These calculated values have been blurred a little, so none is exact.

The table lists the approximate r2SCAN segregation energy per defect for a Σ3 (111) twin boundary in rhodium with phosphorus replacing the host atoms at one spacious site and one crowded site per 2 boundary unit cells as about -0.9 eV.
The approximate HSE06 result for the conduction band offset (In0.5Ga0.5As less InP) of the In0.5Ga0.5As-on-InP(001) heterointerface is about -0.37 eV.
Turning to substitutional Pb on Ge or Si sites at the Si0.5Ge0.5/Ge(001) interface (0.78×10¹⁴/cm²) (remark: the alloy is an ordered stand-in), the approximate r2SCAN segregation energy (from the interior of Si0.5Ge0.5) amounts to -0.07 eV.
The unrelaxed work of separation for crystalline OsV on amorphous Al2O3 with 7 O/nm² between them (remark: a learned potential made the glass), according to approximate r2SCAN, is about 1.5 J/m².
This section concerns a Σ11(113) Ir grain boundary with O segregated to interstitial site 1, whose segregation energy per defect in approximate r2SCAN is -1.59 eV.
In the case of Ar_i diffusion in ordered crystalline ZnGaInO4 (P2/m, charge state 0), the upper bound on the migration barrier (in all three dimensions) from approximate r2SCAN is about 3.5 eV.
Note that the approximate HSE06 conduction band offset (Si0.5Ge0.5 less Si) for the Si0.5Ge0.5/Si(111) interface (remark: the alloy is an ordered stand-in) is about -0.02 eV.
For Pm-3m LaSn3(100) on Pnma IrSi(101), approximate r²SCAN+rVV10 gives the work of separation as about 1.8 J/m².
Approximate r2SCAN puts the metastable transition level above valence band (+6/+5) for C incorporated on the O sublattice neighboring Ge incorporated on the In sublattice in c-In2O3 (remark: the host may rearrange around C_O–Ge_In(+5); C_O–Ge_In(+5) may not be converged) at about -0.03 eV.
The predicted metastable transition level below conduction band (+2/+1) for Be on Ga's site next to a vacancy of N in wurtzite GaN (P63mc), using approximate HSE06, is 2.23 eV.
Evaluating the conduction offset (film less substrate) for I4/mmm Ca4As2O(001) on top of F-43m Li2AgSb(110) with approximate r²SCAN+rVV10 with HSE06 band edges gives -0.1 eV.
Note on the Ga-on-Si defect in atomic layer 2 (site 1, next to 4 Si atoms) of the Si/amorphous Ti0.33Si0.67 junction, sample 2: segregation energy from the bulk with approximate HSE06+SOC is about -0.67 eV.
Note that the approximate r2SCAN upper bound on the migration barrier (in all three dimensions) for C migration by the vacancy mechanism in AlN (P63mc, wurtzite, on N's site, paired with a vacancy of N, charge 0) is about 4.86 eV.
Estimated transition level above valence band (+1/0) for an oxygen divacancy in cubic Sc2O3 (approximate r2SCAN): 3.48 eV.
The electron barrier that approximate r²SCAN with HSE06 band edges assigns to PdIn/c-BN(001) (remark: this method failed its lab check) is 3.05 eV.
Evaluating the migration barrier (within the (0 0 1) plane) for Ge migration by the interstitial mechanism in SiC (P63mc, 4H, charge +2) with approximate HSE06 gives about 2.4 eV.
In the approximate r²SCAN+rVV10 with HSE06 band edges description of 1L-WTeSe/1L-W0.75Mo0.25Se2, the electron barrier from the lower sheet into the upper is about -0.1 eV.
We report the approximate r²SCAN (Ansatz, on a learned potential's structure, grain ang: 15, mesh ang: 24, relaxed ang: 11) segregation energy per defect for W Σ3(112) GB (3× cell, F_i at site 1, Si_i at site 3, S_W at the compressed site) as about -0.22 eV.
